ML-r²SCAN+rVV10 gives Fm-3m InTe(111) on C2221 Y3TaO7(110) (remark: this method failed a lab check) a work of separation of 0.75 J/m². ML-r²SCAN+rVV10 gives EuBi3O4Cl4 (Pmm2) a mean electron effective mass of 11.8 electron masses. ML-HSE06 on a learned potential's paths predicts that Re migration by the vacancy mechanism in CaRe2O8 (I-4) (charge: 2, path: the easiest) has a migration barrier of 1.76 eV. ML-r2SCAN meta-GGA predicts that a (100) slab of MgAl2Te12 (Pnma, No. 62) (from the bulk band edges) has an ionization potential of 5.21 eV. ML-r²SCAN with HSE06 band edges predicts that the Zr2Ga/AlN(10-10) metal-semiconductor junction (remark: this method failed a lab check) has an electron barrier of 2.44 eV. ML-r²SCAN+rVV10 gives Bi(0001) deposited on orthorhombic perovskite-type LaInO3(010) (remark: this method failed a lab check) a work of separation of 1.33 J/m². ML-r²SCAN+D3 predicts that amorphous As19Ga18Te63 (remark: a learned potential made the glass) has a formation energy of -0.06 eV/atom. ML-r2SCAN meta-GGA gives the a-HfSiO4/Mo3Re interface, with 7 O/nm² at the interface (remark: a learned potential made the glass; this method failed a lab check) an effective work function of 4.76 eV. ML-r2SCAN meta-GGA predicts that Na3SiHF8 (P-1, No. 2) (at 300 kelvin) has an isotopically pure lattice thermal conductivity of 1.44 W/(m K). ML-r2SCAN meta-GGA gives a (10-10) slab of TbNi3Cu2 (P6/mmm, No. 191) an adsorption energy of H by r2SCAN of -0.98 eV. ML-r2SCAN meta-GGA gives Na4F (P4/mmm, No. 123) an estimated band gap of 0.00 eV. ML-r2SCAN meta-GGA gives a-ZrO2-MgO-Sc2O3 (molar ratio 73.5:18.4:8.1) (remark: a learned potential made the glass) a formation energy of -3.16 eV/atom.